Estimated by a model fitted to DFT

monoclinic hafnium oxide (P2₁/c), As_Hf-I_O complex | ML-predicted HSE06 (remark: shallow levels aren't counted) | transition level (+4/+2) above Ev 0.82 eV
monoclinic ZrO2 (P21/c), Li on Zr's site next to interstitial H | surrogate HSE06 (remark: shallow levels aren't counted) | donor level (+1/0) above Ev 0.8 eV